Surrogate-model predictions

ML-estimated r²SCAN+rVV10 predicts that Fm-3m LaS(100) on Im-3m Na(110) has an interfacial work of separation of 0.4 J/m2.
ML-estimated r²SCAN+rVV10 predicts that a hexagonal LaCu2(0001)/orthorhombic HfSi(210) junction has an interfacial work of separation of 2.6 J/m2.
ML-estimated r²SCAN+rVV10 predicts that an orthorhombic Pt2Ge3(001)/fcc Ac(111) junction has an interfacial work of separation of 2.6 J/m2.
ML-estimated r²SCAN+rVV10 predicts that a monoclinic NbAs2(001)/cubic BaSnO3(110) junction (remark: this method failed a lab check: work of separation) has an interfacial work of separation of 2.8 J/m2.
ML-estimated r²SCAN+rVV10 gives a bcc Mo(110)/cubic SrPd2(100) junction an interfacial work of separation of 3 J/m2.
ML-estimated r²SCAN+rVV10 gives Pm-3m HfRu(111) on I4/mmm BaO2(001) (remark: this method failed a lab check: work of separation) an interfacial work of separation of 4 J/m2.
ML-estimated r²SCAN+rVV10 gives a hexagonal Ru(10-11)/tetragonal Ta5Ge3(101) junction an interfacial work of separation of 5.3 J/m2.
ML-estimated r²SCAN+rVV10 gives F-43m CdTe(110) on F-43m BeSe(110) an interfacial work of separation of 0.2 J/m2.
ML-estimated r²SCAN+rVV10 gives a trigonal SiTe2(0001)/tetragonal Nb4O5(201) junction an interfacial work of separation of 1.5 J/m2.
ML-estimated r²SCAN+rVV10 gives Fd-3m HfMo2(110) on Fm-3m SrO(100) (remark: this method failed a lab check: work of separation) an interfacial work of separation of 1.7 J/m2.
ML-estimated r²SCAN+rVV10 predicts that a rhombohedral YOF(0001)/orthorhombic RuP2(010) junction has an interfacial work of separation of 0.4 J/m2.
ML-estimated r²SCAN+rVV10 predicts that I4/mmm HfH2(101) on C2/m Ca3V2O8(100) (remark: this method failed a lab check: work of separation) has an interfacial work of separation of 1.4 J/m2.
ML-estimated r²SCAN+rVV10 predicts that a L12 ThRh3(111)/rhombohedral Bi4Se3(0001) junction has an interfacial work of separation of 2 J/m2.
ML-estimated r²SCAN+rVV10 gives a hexagonal Tm(10-11)/A15 Cr3Si(100) junction an interfacial work of separation of 3.5 J/m2.
ML-estimated r²SCAN+rVV10 predicts that Pd(111) in contact with NbO(110) (remark: this method has passed no lab check, and failed one on pairs that react) has an interfacial work of separation of 3.6 J/m2.
ML-estimated r²SCAN+rVV10 gives a hexagonal Tm(0001)/orthorhombic PbCl2(100) junction (remark: this method failed a lab check: work of separation) an interfacial work of separation of 2.2 J/m2.
ML-estimated r²SCAN+rVV10 gives Re(0001) in contact with tungsten carbide-type TaN(10−10) (remark: this method has passed no lab check, and failed one on pairs that react) an interfacial work of separation of 3.1 J/m2.
ML-estimated r²SCAN+rVV10 gives a zinc-blende ZnTe(100)/tetragonal Sr3Ti2O7(001) junction an interfacial work of separation of 0.6 J/m2.
ML-estimated r²SCAN+rVV10 predicts that a hexagonal MoC(10-10)/cubic AcH2(111) junction has an interfacial work of separation of 2.8 J/m2.
ML-estimated r²SCAN+rVV10 predicts that a MAX-phase Ti2AlN(0001)/hexagonal NbN(10-11) junction has an interfacial work of separation of 4 J/m2.
ML-estimated r²SCAN+rVV10 predicts that a pyrite-type CuS2(100)/cubic InP(100) junction (remark: this method failed a lab check: work of separation) has an interfacial work of separation of 1.7 J/m2.
ML-estimated r²SCAN+rVV10 predicts that a monoclinic Ni3Sn4(100)/rock-salt PaAs(100) junction has an interfacial work of separation of 2.5 J/m2.
ML-estimated r²SCAN+rVV10 gives a cubic TbHg(100)/cementite-type Cr3C(011) junction an interfacial work of separation of 3.8 J/m2.
ML-estimated r²SCAN+rVV10 gives a TiSi2(010) [Cmcm]/cubic La(110) junction an interfacial work of separation of 3.1 J/m2.
ML-estimated r²SCAN+rVV10 gives a monoclinic Pt6Si5(001)/orthorhombic ZnSiN2(100) junction (remark: this method failed a lab check: work of separation) an interfacial work of separation of 2.3 J/m2.
ML-estimated r²SCAN+rVV10 gives Mo(110) in contact with ZrO2-ended BaZrO3(001) (remark: this method failed a lab check: a work of adhesion's change between two substrates) an interfacial work of separation of 1.4 J/m2.
ML-estimated r²SCAN+rVV10 predicts that Fm-3m LiCl(100) on R-3m UO2F2(0001) has an interfacial work of separation of 0.2 J/m2.
ML-estimated r²SCAN+rVV10 gives Pm-3m BaNbO3(110) on Ccce AuSn4(110) an interfacial work of separation of 0.8 J/m2.
ML-estimated r²SCAN+rVV10 predicts that a rhombohedral As(0001)/orthorhombic ZrPtGe(001) junction has an interfacial work of separation of 1.3 J/m2.
ML-estimated r²SCAN+rVV10 gives C2/m CuAl(001) on Pm-3m ZrIr3(100) an interfacial work of separation of 5.9 J/m2.
ML-estimated r²SCAN+rVV10 predicts that a fcc Cu(100)/monoclinic Cu2SiS3(010) junction (remark: this method failed a lab check: work of separation) has an interfacial work of separation of 1.6 J/m2.
ML-estimated r²SCAN+rVV10 gives P-6m2 MoP(0001) on P-3m1 CaMg2N2(0001) (remark: this method failed a lab check: work of separation) an interfacial work of separation of 1.4 J/m2.